ML-r2SCAN+rVV10 with HSE06 band edges gives the V_{Rb} defect in rubidium cadmium antimonide RbCdSb (P4/nmm) (at the defect's most favorable μ limit) (remark: further charges may be stable) a defect formation energy at the valence band maximum (q = 0) of 0.62 eV. ML-r2SCAN with HSE06 band edges gives the V_{Al} defect in thallium aluminum arsenide TlAl7As8 (F-43m) (at the defect's most favorable μ limit) (remark: further charges may be stable) a defect formation energy at the valence band maximum (q = 0) of 2.94 eV.